Surrogate-model predictions

{"compound": "Al(111) covered by Nb2GaC(0001)", "method": "ML-r2SCAN+rVV10", "work of separation W_sep [J m⁻²]": 3.83}
{"compound": "Nb3Si2(100) covered by V(100)", "method": "ML-r2SCAN+rVV10", "work of separation W_sep [J m⁻²]": 4.86}